Surrogate-model predictions

cubic ZnGa$_{2}$O$_{4}$ (100) covered by tetragonal TmOI (001)
functional: estimated r2SCAN+rVV10
ideal work of separation: 0.32 J m-2

Be (0001) coating on Ti-terminated Mn5Si3-structured Ti$_{5}$Si$_{3}$ (10$\bar{1}$1)
functional: estimated r2SCAN+rVV10
remark: this method has passed no lab check, and failed one on pairs that react
ideal work of separation: 3.01 J m-2

cubic ZnGa$_{2}$O$_{4}$ (100) covered by trigonal BaZnO$_{2}$ (01$\bar{1}$2)
functional: estimated r2SCAN+rVV10
ideal work of separation: 2.16 J m-2

tetragonal CsAgO (110) covered by rhombohedral Bi$_{2}$Te$_{3}$ (0001)
functional: estimated r2SCAN+rVV10
ideal work of separation: 0.29 J m-2

P63/mcm Hf5Ge3(10-10) on R-3m NaInS2(10-14)
functional: estimated r2SCAN+rVV10
remark: this method failed a lab check: work of separation
ideal work of separation: 2.15 J m-2

cubic HfO$_{2}$ (111) covered by cubic SrMg (100)
functional: estimated r2SCAN+rVV10
remark: this method failed a lab check: work of separation
ideal work of separation: 1.08 J m-2

cubic LiBr (100) covered by rhombohedral PdCoO$_{2}$ (0001)
functional: estimated r2SCAN+rVV10
remark: this method failed a lab check: work of separation
ideal work of separation: 1.27 J m-2

trigonal Pd$_{3}$P$_{2}$S$_{8}$ (0001) covered by rhombohedral RbHoO$_{2}$ (0001)
functional: estimated r2SCAN+rVV10
ideal work of separation: 0.56 J m-2

cubic Mo$_{3}$Ga (111) covered by cubic NiAl (111)
functional: estimated r2SCAN+rVV10
ideal work of separation: 5.06 J m-2

cubic Yb (111) covered by hexagonal NbN (10$\bar{1}$0)
functional: estimated r2SCAN+rVV10
ideal work of separation: 2.51 J m-2

rhombohedral CuCrO$_{2}$ (1$\bar{1}$02) covered by cubic ZnCr$_{2}$O$_{4}$ (100)
functional: estimated r2SCAN+rVV10
ideal work of separation: 1.47 J m-2

tetragonal Sn (110) covered by hexagonal Sr (10$\bar{1}$1)
functional: estimated r2SCAN+rVV10
ideal work of separation: 1.76 J m-2

tetragonal In (001) covered by cubic V$_{3}$Sn (100)
functional: estimated r2SCAN+rVV10
ideal work of separation: 2.11 J m-2

P-62m CaAgP(10-10) on P4/nmm SrHCl(001)
functional: estimated r2SCAN+rVV10
ideal work of separation: 0.53 J m-2

NiAl (110) coating on spinel-structured MgGa$_{2}$O$_{4}$ (001)
functional: estimated r2SCAN+rVV10
remark: this method failed a lab check: a work of adhesion's change between two substrates
ideal work of separation: 0.82 J m-2

orthorhombic Hf$_{3}$AlN (021) covered by tetragonal V$_{3}$B$_{2}$ (100)
functional: estimated r2SCAN+rVV10
ideal work of separation: 4.88 J m-2